Surrogate-model predictions for known or invented materials (not calculations):

ML-r2SCAN with HSE06's shift gives amorphous Te0.59Sn0.24Ge0.09Ga0.08 (remark: a learned potential made the glass; this method failed a lab check) an estimated Eg (Tauc) of 0.38 eV. ML-r2SCAN with HSE06's shift gives amorphous Sn23As8Se69 (remark: a learned potential made the glass; this method failed a lab check) an estimated Eg (Tauc) of 1.21 eV. ML-r2SCAN with HSE06's shift predicts that amorphous Al0.4Si0.38Ca0.22O1.58 (remark: a learned potential made the glass; this method failed a lab check) has an estimated Eg (Tauc) of 6.31 eV. ML-r2SCAN with HSE06's shift gives amorphous Ni44Nb41Bi15 oxide (remark: a learned potential made the glass; this method failed a lab check) an estimated Eg (Tauc) of 3.92 eV. ML-r2SCAN with HSE06's shift gives amorphous Se0.55Sb0.33Ge0.12 (remark: a learned potential made the glass; this method failed a lab check) an estimated Eg (Tauc) of 1.35 eV. ML-r2SCAN with HSE06's shift gives amorphous Hf71Mg21Sr8 oxynitride with 6% N (remark: a learned potential made the glass; this method failed a lab check) an estimated Eg (Tauc) of 4.69 eV. ML-r2SCAN with HSE06's shift predicts that amorphous Si0.86Al0.08Zr0.06Ox (remark: a learned potential made the glass; this method failed a lab check) has an estimated Eg (Tauc) of 6.16 eV. ML-r2SCAN with HSE06's shift predicts that amorphous silicon yttrium aluminum oxynitride (Si0.92Y0.05Al0.03O0.692N0.845) (remark: a learned potential made the glass; this method failed a lab check) has an estimated Eg (Tauc) of 4.85 eV. ML-r2SCAN with HSE06's shift gives amorphous S0.89Sb0.11 (remark: a learned potential made the glass; this method failed a lab check) an estimated Eg (Tauc) of 2.09 eV. ML-r2SCAN with HSE06's shift gives amorphous Hf61Al20Ta19 oxide (remark: a learned potential made the glass; this method failed a lab check) an estimated Eg (Tauc) of 5.02 eV. ML-r2SCAN with HSE06's shift gives amorphous W0.55Ti0.45O2.55 (remark: a learned potential made the glass; this method failed a lab check) an estimated Eg (Tauc) of 4.03 eV. ML-r2SCAN with HSE06's shift gives amorphous Si0.55Na0.32Al0.13O1.46 (remark: a learned potential made the glass; this method failed a lab check) an estimated Eg (Tauc) of 5.98 eV. ML-r2SCAN with HSE06's shift predicts that amorphous aluminum boron oxynitride (Al0.72B0.28O0.947N0.368) (remark: a learned potential made the glass; this method failed a lab check) has an estimated Eg (Tauc) of 5.20 eV. ML-r2SCAN with HSE06's shift predicts that amorphous Si0.97W0.03Ox (remark: a learned potential made the glass; this method failed a lab check) has an estimated Eg (Tauc) of 6.28 eV. ML-r2SCAN with HSE06's shift predicts that amorphous Se0.47Sb0.31Ge0.22 (remark: a learned potential made the glass; this method failed a lab check) has an estimated Eg (Tauc) of 0.79 eV. ML-r2SCAN with HSE06's shift gives amorphous aluminum silicon lanthanum oxynitride (Al0.67Si0.24La0.09O0.648N0.648) (remark: a learned potential made the glass; this method failed a lab check) an estimated Eg (Tauc) of 4.73 eV. ML-r2SCAN with HSE06's shift predicts that amorphous Sb0.33Ge0.28S0.26Se0.13 (remark: a learned potential made the glass; this method failed a lab check) has an estimated Eg (Tauc) of 0.59 eV. ML-r2SCAN with HSE06's shift gives amorphous Se0.81In0.19 (remark: a learned potential made the glass; this method failed a lab check) an estimated Eg (Tauc) of 1.27 eV. ML-r2SCAN with HSE06's shift predicts that amorphous Al61B23Zr10Si6 oxide (remark: a learned potential made the glass; this method failed a lab check) has an estimated Eg (Tauc) of 5.71 eV. ML-r2SCAN with HSE06's shift gives amorphous Se0.37Ge0.26In0.21P0.16 (remark: a learned potential made the glass; this method failed a lab check) an estimated Eg (Tauc) of 0.74 eV. ML-r2SCAN with HSE06's shift gives amorphous silicon zirconium oxynitride (Si0.87Zr0.13O0.563N0.958) (remark: a learned potential made the glass; this method failed a lab check) an estimated Eg (Tauc) of 3.69 eV. ML-r2SCAN with HSE06's shift gives amorphous Al54Si46 oxynitride with 17% N (remark: a learned potential made the glass; this method failed a lab check) an estimated Eg (Tauc) of 5.66 eV. ML-r2SCAN with HSE06's shift predicts that amorphous Pb82Ga14La4 oxide (remark: a learned potential made the glass; this method failed a lab check) has an estimated Eg (Tauc) of 2.66 eV. ML-r2SCAN with HSE06's shift gives amorphous Sb45Si31Te24 (remark: a learned potential made the glass; this method failed a lab check) an estimated Eg (Tauc) of 0.41 eV. ML-r2SCAN with HSE06's shift gives amorphous Ti0.49Hf0.43Al0.08O1.96 (remark: a learned potential made the glass; this method failed a lab check) an estimated Eg (Tauc) of 4.19 eV. ML-r2SCAN with HSE06's shift predicts that amorphous Al16Te68Se16 (remark: a learned potential made the glass; this method failed a lab check) has an estimated Eg (Tauc) of 0.69 eV. ML-r2SCAN with HSE06's shift gives amorphous Bi0.57Ge0.29La0.14O1.65 (remark: a learned potential made the glass; this method failed a lab check) an estimated Eg (Tauc) of 3.58 eV. ML-r2SCAN with HSE06's shift predicts that amorphous S0.78As0.22 (remark: a learned potential made the glass; this method failed a lab check) has an estimated Eg (Tauc) of 2.24 eV. ML-r2SCAN with HSE06's shift gives amorphous Ta76Nb19Al5 oxide (remark: a learned potential made the glass; this method failed a lab check) an estimated Eg (Tauc) of 4.47 eV. ML-r2SCAN with HSE06's shift predicts that amorphous La0.35S0.33Ge0.32 (remark: a learned potential made the glass; this method failed a lab check) has an estimated Eg (Tauc) of 1.89 eV. ML-r2SCAN with HSE06's shift predicts that amorphous Ta0.38Si0.37Hf0.14Ti0.11O2.19 (remark: a learned potential made the glass; this method failed a lab check) has an estimated Eg (Tauc) of 4.66 eV. ML-r2SCAN with HSE06's shift gives amorphous B0.39Ti0.34Sr0.27O1.53 (remark: a learned potential made the glass; this method failed a lab check) an estimated Eg (Tauc) of 4.45 eV.